Machine-learning estimates

ML-r²SCAN predicts that YCu₄Si in Cmmm has an energy of formation of -0.36 eV/atom.
ML-r²SCAN gives Ca3Zn3BiPd6Pb6 in P-3m1 an energy of formation of -0.45 eV/atom.
ML-r2SCAN+rVV10 predicts that Cs2Sc2ZrS6 in C2/m has an energy of formation of -2.02 eV/atom.
ML-r2SCAN+rVV10 gives RhZnAl3 in P21/c an energy of formation of -0.50 eV/atom.